Estimates, from a fitted model

# ML-estimated band gap [eV]
AsI2La3S5: 2.6
Hg6Tl2Te7: 0.53
Pb0.99Ba0.01S: 0.43
CeSrTe3Au: 1.1
In7RbS11: 2.2
Pb0.98Sn0.02Se: 0.18
Al2EuSe4: 2.8
Ba0.6Sr0.4Si2: 1.2
Cs0.8Rb0.2Fe2Se3: 0.72
Cs2SnI4.6Cl1.4: 1.6
KAgSnO3: 2.6
K3In3Ge7Se20: 2.2
LaZn3Sb3: 0.07
EuAs0.8P3.2HO12: 3.3
RbPbBr2.41Cl0.59: 2.7
Ba2P2Mn2O: 0.8
K2VAg0.8Cs0.2O4: 2.8
CuTl0.4In0.6Te2: 0.77
Dy2CuH4S2O12: 3.5
ordered Hg0.25Zn0.75S: 2.4
Na3SiS3: 3.8
Mn0.9Cu0.1F2: 6.2
Ta0.3Hf0.7N0.5O1.5: 2.7
ZnCd4.8Cu0.2O6: 2.4
Cs2Ge0.93Te0.07Cl6: 3.3
TlTbSeS (R-3m): 1.7
Ca2MgTeO6: 4.3
Mn0.2Zn0.8CN2: 3.7
Li2CdSiTe4 (I-4, tetragonal): 1.9
W2MoSr3O10: 0.72
Ti2CsF7: 5.3
SnMgAs2: 1.1